Machine-learning estimates, not calculations

We ran estimated r2SCAN+rVV10 on the YH$_{2}$ (110)/Sr$_{3}$GeO (100) interface (remark: this method failed a lab check: work of separation) and found that its work of separation is 1.11 J/m².
When Au(001) on CaSnO3(001) (orthorhombic perovskite structure) is calculated with estimated r2SCAN+rVV10 (remark: this method failed a lab check: a work of adhesion's change between two substrates), the work of separation is 1.05 J/m².
When the Na (111)/NdHg (110) interface is calculated with estimated r2SCAN+rVV10, the work of separation is 0.87 J/m².
When the Sn (101)/Sr$_{4}$P$_{2}$O (001) interface is calculated with estimated r2SCAN+rVV10 (remark: this method failed a lab check: work of separation), the work of separation is 1.02 J/m².